# Learned estimates of DFT results

Task: estimate the ML-r2SCAN result for a neutral Ag vacancy in HfPt6Ag (space group P4/mmm) (Ag-rich).
Answer: energy of formation 1.1 eV

Task: estimate the ML-PBEsol result for trigonal La4IrCu2Sn3HCl (space group No. 156).
Answer: rigidity modulus 32 GPa

Task: estimate the ML-r2SCAN+rVV10 result for orthorhombic Sc3SeS3 (space group No. 72).
Answer: bulk elastic modulus 82 GPa

Task: estimate the ML-r2SCAN result for a-Al–Sr–Ti–Hf–O (19.5 at.% Al, 9.5 at.% Sr, 6 at.% Ti, 4.8 at.% Hf and 60.2 at.% O) (remark: a learned potential made the glass).
Answer: static relative permittivity ε_r 12

Q: What does ML-r2SCAN+rVV10 with HSE06 band edges give for zinc fluoride (100) with a molybdenum phosphide (10-10) overlayer (remark: this method failed a lab check)?
A: The n-type Schottky barrier height is 1.9 eV.

Task: estimate the ML-r2SCAN+rVV10 with HSE06 band edges result for P-3m1 MgO2H2(0001) on P2/c InNbO4(010).
Answer: E_v(MgO2H2) - E_v(InNbO4) 0.2 eV

Q: What does ML-r2SCAN with hybrid band edges give for the 4H-SiC–a-Ba0.8Ti0.2O1.9 interface (remark: a learned potential made the glass; this method failed a lab check)?
A: The E_c(Ba0.8Ti0.2O1.9) - E_c(4H-SiC) is 0.2 eV.

Task: estimate the ML model of the study of adsorption in HSE06 (starting from r2SCAN's structures) result for the (001) facet of tetragonal Ti2MnGa (space group No. 123).
Answer: E_ads of CO (HSE06) -3.4 eV

Task: estimate the ML-r2SCAN result for rhombohedral ScZr4S8 (space group No. 166).
Answer: rigidity modulus 47 GPa

Q: What does ML-HSE06 give for trigonal SrAgLiSiTe4 (space group No. 144)?
A: The estimated energy gap is 1.8 eV.

Task: estimate the ML-r2SCAN+rVV10 with HSE06 band edges result for palladium tetrafluoride (110) on a molybdenum diselenide (0001) substrate.
Answer: E_v(PdF4) - E_v(MoSe2) -1.8 eV

Q: What does ML-r2SCAN+rVV10 give for tetragonal Y2Sb2Ni2ThO4 (space group No. 139)?
A: The estimated energy gap is 0.0 eV.

Task: estimate the ML-r2SCAN result for the (100) facet of monoclinic Ba3Sr3In6P5N5 (space group No. 15).
Answer: E_surf 0.7 J/m²

Q: What does ML-r2SCAN give for tetragonal CsLiTeS2O2 (space group No. 82)?
A: The estimated energy gap is 2.8 eV.

Q: What does ML-r2SCAN give for orthorhombic Na2In2NpS6 (space group No. 29)?
A: The estimated energy gap is 1.3 eV.

Task: estimate the ML-r2SCAN result for rhombohedral Na3Cu3As2 (space group No. 166).
Answer: direction-averaged phonon thermal conductivity of the isotopically pure crystal at 300 K from the Boltzmann transport equation with r2SCAN 1.2 W m-1 K-1